Estimates from a network trained on simulations (not calculations):

Mg3SnS4 in #215, S-on-Sn antisite (S(Sn)) by ML-HSE06 (remark: further charges may be stable) → (+/0) level relative to the valence band maximum 0.37 eV
La2CAt2 in #164 by ML-r2SCAN+rVV10 → predicted band gap 0.64 eV
interface of KNbO3 with LaInO3, coherently strained to (001)-oriented SrTiO3 by an ML model of a dielectric-dependent hybrid + SOC (remark: this method failed a lab check) → band offset CBM(LaInO3) − CBM(KNbO3) 2.28 eV
Li2BaSnS4 in I-42m by ML-r²SCAN → r2SCAN electronic dielectric constant 4.59
PaAsTe in #194 by ML-r²SCAN → K_0 78 GPa
IrRh/ZrO2 stack by ML-r²SCAN (remark: a learned potential made the glass) → unrelaxed W_sep 1.81 J/m²
YPdCu4 in #187 by ML-r²SCAN → plasma frequency 5.19 eV
GdAlFeMoO6 in #15 by ML-r²SCAN → CBM effective mass 11.2 m0
K2LaErSe2S2O16 in #2 by ML-r²SCAN (remark: 4f levels left out) → predicted band gap 5.01 eV
BiZn2Se2(PSe4) in #62 by ML-HSE06 → electronic dielectric constant 7.43
TlHg6Pb4Se5Br11 in #160 by ML-HSE06 → predicted band gap 2.61 eV
c-BN (110)–Hf2Cu interface by ML-r2SCAN with HSE06 band edges (remark: this method failed a lab check) → n-type Schottky barrier height 3.25 eV
Pd in Fm-3m, dilute P solute by ML-r²SCAN → solution energy relative to the elemental solute -0.94 eV
Sr2RhPt3Ga4 in #115 by ML-r²SCAN → plasma frequency 4.22 eV
Ag2Te2O7 in #227, neutral vacancy on the O sublattice (V(O)), at the O-rich extreme by ML-r2SCAN+U → energy of formation 1.09 eV
Na2TiN2 in Ibam by ML-HSE06 → electronic dielectric constant 4.64